Estimated by a model fitted to DFT

cubic MnSe (100) covered by body-centered cubic V (110) by ML-predicted r2SCAN+rVV10 (remark: this method failed a lab check: work of separation) → work of separation per unit area 2.4 J m-2
tetragonal BaNb7O9 (001) covered by cubic Laves phase MgCu2 (110) by ML-predicted r2SCAN+rVV10 → work of separation per unit area 1.5 J m-2